# Machine-learning estimates

| crystal | symmetry | method | mh* along c [m0] |
|---|---|---|---|
| scandium copper selenide (ScCuSe2) | #166 | ML-r²SCAN+rVV10 | 0.60 |